A fitted model's guesses for possibly hypothetical materials (not first-principles results)

an ML model of a dielectric-dependent hybrid+SOC predicts that NaSbO3/LaAl0.75Lu0.25O3 on PrScO3(001) (remark: this method failed a lab check) has a CBO (LaAl0.75Lu0.25O3 − NaSbO3) of 3.78 eV.

an ML model of a dielectric-dependent hybrid+SOC predicts that β-Al1.25Ga0.75O3/β-Al0.5In0.25Ga1.25O3 on β-Al1.25In0.25Ga0.5O3(010) (remark: this method failed a lab check) has a CBO (β-Al0.5In0.25Ga1.25O3 − β-Al1.25Ga0.75O3) of -1.13 eV.

an ML model of a dielectric-dependent hybrid+SOC predicts that the AgTa0.75Nb0.25O3–CaHfO3 heterointerface on Ba0.5Pb0.5TiO3(001) (remark: this method failed a lab check) has a CBO (CaHfO3 − AgTa0.75Nb0.25O3) of 2.85 eV.

an ML model of a dielectric-dependent hybrid+SOC predicts that the β-Al1.25In0.5Ga0.25O3–β-Al0.5Ga1.5O3 heterointerface on β-Al1.5In0.25Ga0.25O3(001) (remark: this method failed a lab check) has a CBO (β-Al0.5Ga1.5O3 − β-Al1.25In0.5Ga0.25O3) of 0.01 eV.